Estimated by a model fitted to DFT

The nearest-neighbour configuration of Ge substituting for Ga and Cl at an interstitial site in wurtzite GaN was studied in ML-predicted HSE06, where its charge-conserving binding energy for Ge_Ga(+1) + Cl_i(0) → Ge_Ga–Cl_i(+1) equals 0.07 eV.